Estimated by a model fitted to DFT

## diamond-cubic Ge (Fd-3m), interstitial C next to interstitial H
surrogate HSE results
binding energy for C_{i}^{0} + H_{i}^{-} ⇌ (C_{i}–H_{i})^{-} (positive means attraction): 2.01 eV

## diamond cubic Si, Au_{Si}-Cr_{Si} complex
ML-HSE results
binding energy for Au_{Si}^{0} + Cr_{Si}^{+} ⇌ (Au_{Si}–Cr_{Si})^{+} (positive means attraction): 1.25 eV

## monoclinic HfO2 (P21/c), Be on Hf's site next to Si on Hf's site
estimated HSE results
binding energy for neutral defects (positive means attraction): 1.28 eV

## anatase TiO2 (I4_1/amd), Nb_{Ti}-Ta_{Ti} complex
ML-predicted HSE results
binding energy for Nb_{Ti}^{+} + Ta_{Ti}^{+} ⇌ (Nb_{Ti}–Ta_{Ti})^{2+} (positive means attraction): -0.11 eV

## HfSiO4 (I4_1/amd), B_{Hf}-Mo_{Hf} complex
ML-predicted HSE results
binding energy for B_{Hf}^{0} + Mo_{Hf}^{2+} ⇌ (B_{Hf}–Mo_{Hf})^{2+} (positive means attraction): 0.36 eV

## cubic In2O3, Ca_{In}-Na_{In} complex
surrogate HSE results
binding energy for Ca_{In}^{-} + Na_{In}^{2-} ⇌ (Ca_{In}–Na_{In})^{3-} (positive means attraction): -0.83 eV

## Cu2O (Pn-3m), Al_{Cu}-Ge_{Cu} complex
ML-estimated HSE results
binding energy for neutral defects (positive means attraction): 0.26 eV

## tetragonal SrTiO3 (I4/mcm), Cl_{O}-Fe_{Ti} complex
ML-HSE results
binding energy for Cl_{O}^{+} + Fe_{Ti}^{+} ⇌ (Cl_{O}–Fe_{Ti})^{2+} (positive means attraction): 0.06 eV

## β-Si3N4 (P6_3/m), P_{N}-V_{N} complex
ML-estimated HSE results
binding energy for P_{N}^{0} + V_{N}^{3-} ⇌ (P_{N}–V_{N})^{3-} (positive means attraction): 1.44 eV

## zinc-blende InP, Ta_{In}-Zn_{In} complex
ML-estimated HSE results
binding energy for Ta_{In}^{2+} + Zn_{In}^{-} ⇌ (Ta_{In}–Zn_{In})^{+} (positive means attraction): 0.59 eV

## sinoite (Si2N2O), N_{O}-V_{N} complex
ML-estimated HSE results
binding energy for N_{O}^{-} + V_{N}^{+} ⇌ (N_{O}–V_{N})^{0} (positive means attraction): 1.34 eV

## InGaZnO4 (P2/m), As_{Zn}-Si_{In} complex, an ordered alloy
ML-HSE results
binding energy for As_{Zn}^{2+} + Si_{In}^{+} ⇌ (As_{Zn}–Si_{In})^{3+} (positive means attraction): -0.32 eV